Machine-learning estimates for known or invented materials (not simulated directly)

With ML-DFT (r2SCAN), we obtain for AlCo7PtW (No. 139) a plasma energy of 3.4 eV.
Calculations on amorphous arsenic-antimony-tellurium (12 at.% As, 12 at.% Sb and 76 at.% Te) with ML-r2SCAN+D3 (remark: a learned potential made the glass) yield a formation energy of 0.1 eV per atom.
With ML-r2SCAN+rVV10 with HSE06 band edges, we obtain for monolayer SnS2 on Ti2CCl2 (remark: this method failed a lab check) a Schottky barrier height for electrons of 0.3 eV.
Calculations on Ba3SrTa6O19 (I23) with ML-r2SCAN, quasi-harmonic to first order yield a mean linear thermal expansion coefficient at 300 K from r2SCAN of 8 ppm/K.
Calculations on Na2LaNdTe4 (No. 8) with ML-DFT (r2SCAN) yield a formation energy of -1.6 eV per atom.
With ML-r2SCAN+rVV10, we obtain for AlSnTaO6 (No. 113) (remark: without LO-TO splitting) a highest phonon wavenumber at q = 0 (without LO–TO splitting) of 852 cm⁻¹.
Calculations on interstitial Sr in SrAl2(SeO3)4 (No. 2) with ML-r2SCAN with HSE06 band edges (remark: further charges may be stable) yield a (0/+1) level relative to the valence band maximum of 3.4 eV.
Calculations on monolayer WSSe (S side down) on Au(100) with ML-r2SCAN+rVV10 with HSE06 band edges (remark: this method failed a lab check) yield a Schottky barrier height for electrons of 0.7 eV.